Properties predicted by machine learning for possibly hypothetical materials (not simulated directly):

Within ML-r2SCAN, Sn3Mo22As34Pd7 [Pm] is found to have a plasma frequency of 1.8 eV.
Within ML-r2SCAN, HfPdPtIn [F-43m] is found to have a plasma frequency of 5.3 eV.
Within ML-r2SCAN, MgRh4B4 [P42/nmc] is found to have a plasma frequency of 3.9 eV.
Li4AlB8 [I4/mmm] was studied in ML-r2SCAN, where its plasma frequency equals 4.3 eV.